Output of a DFT surrogate for materials that may not exist (not calculations).

crystal  symmetry  case  functional  migration barrier [eV]
TaZr6GdO16  P1  Va_{Zr} migration, ion charge: 2, path: the easiest  ML-HSE06 on a learned potential's paths  2.71
YAs (yttrium monoarsenide)  Fm-3m  Va_{As} migration, ion charge: -3, path: the easiest  ML-r²SCAN on a learned potential's paths  2.82
ScVO4 (scandium orthovanadate)  I4_1/amd  Va_{Sc} migration, ion charge: 3, path: the easiest  ML-r²SCAN on a learned potential's paths  2.08
TiSn3O8  Immm  O migration by the vacancy mechanism, charge: -2, path: the easiest  ML-HSE06 on a learned potential's paths  1.25